Ni5Ga3 in contact with aluminum antimonide (001) was studied in ML-r²SCAN with HSE06 band edges (remark: this method failed a lab check), where its electron injection barrier equals 0.97 eV.

HfC on Cd2SeTe(110) was studied in ML-r²SCAN with HSE06 band edges (remark: this method failed a lab check), where its electron injection barrier equals -0.19 eV.